Output of a DFT surrogate for known or invented materials (not calculations)

[ML-r²SCAN] Be2NiY2Sb [R3m, no. 160]: D(E_F) = 0.504 per eV per atom